Surrogate-model predictions

{"formula": "wurtzite beryllium oxide", "sg": "P6₃mc", "case": "diffusion of beryllium-site niobium via beryllium vacancies, charge state -1", "xc": "ML-DFT-r2SCAN", "migration barrier [eV]": 2.55}
{"formula": "β-gallium oxide", "sg": "C2/m", "case": "Moᵢ migration, charge state +3", "xc": "surrogate DFT-r2SCAN", "migration barrier [eV]": 1.28}
{"formula": "Al2O3", "sg": "C2/m", "case": "Ta migration by the vacancy mechanism, θ-phase, on Al's site, paired with a vacancy of Al, charge -3", "xc": "ML-predicted DFT-r2SCAN", "migration barrier [eV]": 2.78}
{"formula": "diamond-cubic silicon", "sg": "Fd-3m", "case": "Cᵢ migration, charge state +2", "xc": "ML-DFT-r2SCAN", "migration barrier [eV]": 0.55}
{"formula": "zinc-blende boron arsenide", "sg": "F-43m", "case": "Zrᵢ migration, charge state +1", "xc": "ML-predicted DFT-r2SCAN", "migration barrier [eV]": 2.99}
{"formula": "SiO2", "sg": "P3221", "case": "H migration by the interstitial mechanism, α-quartz, charge -1", "xc": "surrogate DFT-HSE06", "migration barrier [eV]": 0.76}
{"formula": "wurtzite gallium nitride", "sg": "P6₃mc", "case": "Agᵢ migration, charge state +1", "xc": "estimated DFT-r2SCAN", "migration barrier [eV]": 0.72}
{"formula": "tetragonal zirconia", "sg": "P4₂/nmc", "case": "Nᵢ migration, charge state -1", "xc": "estimated DFT-r2SCAN", "migration barrier [eV]": 1.16}
{"formula": "CaF2", "sg": "Fm-3m", "case": "Sn migration by the interstitial mechanism, fluorite-type, charge +4", "xc": "estimated DFT-r2SCAN", "migration barrier [eV]": 2.8}
{"formula": "LaAlO3", "sg": "R-3c", "case": "N migration by the interstitial mechanism, rhombohedral, charge +3", "xc": "ML-predicted DFT-r2SCAN", "migration barrier [eV]": 1.4}
{"formula": "diamond-cubic germanium", "sg": "Fd-3m", "case": "diffusion of germanium-site manganese via germanium vacancies, charge state +2", "xc": "estimated DFT-r2SCAN", "migration barrier [eV]": 0.99}
{"formula": "garnet YAG", "sg": "Ia-3d", "case": "Inᵢ migration, charge state +1", "xc": "estimated DFT-r2SCAN", "migration barrier [eV]": 0.71}
{"formula": "GeO2", "sg": "P42/mnm", "case": "Nb migration by the interstitial mechanism, rutile, charge +4", "xc": "ML-DFT-r2SCAN", "migration barrier [eV]": 1.49}
{"formula": "TiO2", "sg": "I41/amd", "case": "Cu migration by the interstitial mechanism, anatase, charge +3", "xc": "surrogate DFT-r2SCAN", "migration barrier [eV]": 0.97}
{"formula": "YOF", "sg": "R-3m", "case": "Hf migration by the interstitial mechanism, rhombohedral, charge 0", "xc": "estimated DFT-r2SCAN", "migration barrier [eV]": 1.8}
{"formula": "3C-silicon carbide", "sg": "F-43m", "case": "Heᵢ migration, charge state +2", "xc": "ML-DFT-HSE06", "migration barrier [eV]": 2.04}
{"formula": "HfZrO4", "sg": "Pc", "case": "S migration by the interstitial mechanism, ordered ferroelectric, charge 0", "xc": "surrogate DFT-HSE06", "migration barrier [eV]": 0.92}
{"formula": "monoclinic hafnium oxide", "sg": "P2₁/c", "case": "Inᵢ migration, charge state +1", "xc": "surrogate DFT-r2SCAN", "migration barrier [eV]": 2.25}
{"formula": "zircon-type ZrSiO₄", "sg": "I4₁/amd", "case": "diffusion of oxygen-site tellurium via oxygen vacancies, charge state +2", "xc": "ML-estimated DFT-HSE06", "migration barrier [eV]": 3.34}
{"formula": "orthorhombic nickel monosilicide", "sg": "Pnma", "case": "Hᵢ migration", "xc": "ML-estimated DFT-r2SCAN", "migration barrier [eV]": 0.5}
{"formula": "bixbyite indium oxide", "sg": "Ia-3", "case": "Brᵢ migration, charge state +3", "xc": "estimated DFT-HSE06", "migration barrier [eV]": 1.55}
{"formula": "zinc-blende indium phosphide", "sg": "F-43m", "case": "diffusion of phosphorus-site sulfur via phosphorus vacancies, charge state -2", "xc": "ML-estimated DFT-r2SCAN", "migration barrier [eV]": 2.38}
{"formula": "zinc-blende gallium phosphide", "sg": "F-43m", "case": "interstitial vanadium diffusion, charge state 0", "xc": "estimated DFT-r2SCAN", "migration barrier [eV]": 1.16}
{"formula": "bixbyite scandium oxide", "sg": "Ia-3", "case": "Ptᵢ migration, charge state 0", "xc": "ML-predicted DFT-r2SCAN", "migration barrier [eV]": 1.49}